Estimates for ideal, clean interfaces

I4/m Ti4O5(101) on Pbam Ru5Si3(100)
functional: ML-estimated r2SCAN+rVV10
work of separation: 4.56 J/m²

monoclinic Ni5Ge3(100) on a cubic ScPtSb(100) substrate
functional: ML-estimated r2SCAN+rVV10
remark: this method failed a lab check: work of separation
work of separation: 2.65 J/m²

I222 Ag2BaSnS4(001) on P-3m1 CaMg2N2(10-11)
functional: ML-estimated r2SCAN+rVV10
work of separation: 0.62 J/m²

tetragonal ZrSiS(001) on a tetragonal AcOCl(001) substrate
functional: ML-estimated r2SCAN+rVV10
remark: this method failed a lab check: work of separation
work of separation: 0.32 J/m²

fcc Al(110) on a L12 ThRh3(111) substrate
functional: ML-estimated r2SCAN+rVV10
work of separation: 3.62 J/m²

P63/mmc Ti2AlN(0001) on Fd-3m LaNi2(110)
functional: ML-estimated r2SCAN+rVV10
work of separation: 3.9 J/m²

pyrochlore Ca2Nb2O7(110) on an orthorhombic Y3TaO7(100) substrate
functional: ML-estimated r2SCAN+rVV10
work of separation: 2.5 J/m²

Pm-3m PdCu3(111) on Fm-3m Mg2Ge(111)
functional: ML-estimated r2SCAN+rVV10
remark: this method failed a lab check: work of separation
work of separation: 1.76 J/m²

R-3m TlSbTe2(0001) on R-3m AgScO2(01-12)
functional: ML-estimated r2SCAN+rVV10
work of separation: 0.32 J/m²

Bi(0001)/tetragonal zirconia-structured HfO2(101) interface
functional: ML-estimated r2SCAN+rVV10
remark: this method failed a lab check: a work of adhesion's change between two substrates
work of separation: 0.34 J/m²

Cmcm LaRh(001) on P4/mmm Sr2Nb5O9(001)
functional: ML-estimated r2SCAN+rVV10
work of separation: 2.05 J/m²

hexagonal Zr(10-11) on a tetragonal AlInAs2(100) [zincblende (110)] substrate
functional: ML-estimated r2SCAN+rVV10
remark: this method failed a lab check: work of separation
work of separation: 2.47 J/m²